formula, space group, system, theory, remark, result
2L-CuTe₂Br, -, -, ML-r2SCAN+rVV10, this method failed a lab check, work of separation 0.314 J/m²
ReSnO₄Cl, No. 31, -, ML-r2SCAN meta-GGA, -, electronic permittivity by r2SCAN 3.91
MgIn5Ni11Pd11, C2/m, -, ML-r2SCAN meta-GGA, -, formation energy -0.21 eV/atom
amorphous Sb57S33Te10, -, -, ML-r2SCAN+rVV10, a learned potential made the glass, formation energy -0.05 eV/atom
Mg(HTeO₃)₂·4H₂O, No. 15, -, ML-r2SCAN and r2SCAN+rVV10, -, electronic permittivity 2.90
1L-MoTe₂ supported on NiSi₂ (111), -, -, ML-r2SCAN+rVV10 with HSE06 band edges, this method failed a lab check, electron barrier 0.61 eV
C54-structured TiSi₂ (001)/Cu (111) interface, -, -, ML-r2SCAN+rVV10, this method failed a lab check, work of separation 3.19 J/m²
PbSi4S4, Pa-3, (110) surface, ML-r2SCAN meta-GGA, -, surface energy 0.36 J/m2
BeB₂O₄, No. 82, -, ML-r2SCAN meta-GGA, -, bulk modulus 234 GPa
SnCr₆V₅, No. 71, -, ML-r2SCAN meta-GGA, -, plasma frequency 2.99 eV
"SrIn₂O₄ (100) [Pnma]/CaF₂ (110) [Fm3̄m] interface, fit 4", -, -, ML-r2SCAN+rVV10, this method failed a lab check, work of separation 1.22 J/m²
In₀.₄₄Nb₀.₄Si₀.₁₆O₁.₉₈ glass, -, -, ML-r2SCAN+rVV10, a learned potential made the glass, Young's modulus 85 GPa
WNbSrO₆, No. 131, -, ML-r2SCAN meta-GGA, without LO-TO splitting, highest zone-center phonon frequency 846 cm-1
AcLaNa₂O₂N₂H₂, No. 12, -, ML-r2SCAN meta-GGA, -, formation energy -1.60 eV/atom
WO₃ (001)/AgMg (110) interface, -, -, ML-r2SCAN+rVV10, this method failed a lab check, work of separation 1.56 J/m²
Zn₀.₄₁Sc₀.₃₂Sn₀.₂₇O₁.₄₃ glass, -, -, ML-r2SCAN+rVV10, a learned potential made the glass, Young's modulus 119 GPa